Rough figures, taken from calculations and perturbed at random

4H-SiC, vacancy on the C sublattice adjacent to S substituting for C by approximate HSE06 → charge-conserving binding energy for S_C(+2) + v_C(0) → S_C–v_C(+2) 0.51 eV
rhombohedral LaAlO3, N substituting for O and a single Ca atom replacing La side by side by approximate HSE06 (remark: the host may rearrange around Ca_La–N_O(0)) → binding energy of the neutral pair 1.36 eV
HfZrO4 (Pc), single H interstitial and the Mg_Hf substitutional defect side by side, an ordered alloy by approximate HSE06 (remark: the host may rearrange around Mg_Hf–H_i(+2); a lower state of Mg_Hf–H_i(+2) may be missing; the host may rearrange around Mg_Hf(+1); a lower state of Mg_Hf(+1) may be missing) → binding energy (positive if they attract) (Mg_Hf(+1) + H_i(+1) → Mg_Hf–H_i(+2)) 1.15 eV
B3 AlAs, substitutional C on the As site adjacent to the V_As defect by approximate HSE06 → complex binding energy, C_As(-1) + v_As(-1) → C_As–v_As(-2) -0.34 eV